Estimates, from a fitted model

Columns: ML-estimated formation enthalpy [eV/atom]; ML-estimated melting temperature [kelvin]; ML-estimated θ_D [K]; ML-estimated mean atomic volume [Å³/atom]; ML-estimated nanoindentation hardness [HV]
Re2SiH4O10 (Fddd), -1.66 698 310 11.90 380
orthorhombic SBMo (Cmcm, no. 63), -0.65 1799 470 13.07 1000
tetragonal K₂CuBr₄ (P4/mmm, no. 123), -1.39 669 140 31.8 70
GaAl₁₁, -0.05 823 420 16.94 210
Sb7Ni3, -0.21 1053 260 21.2 460
Na₂Ga₂, -0.17 739 260 21.8 180
NdFeTe₃, -0.90 1316 190 26.7 210
MgRh₂S₄, -0.81 1633 330 18.21 440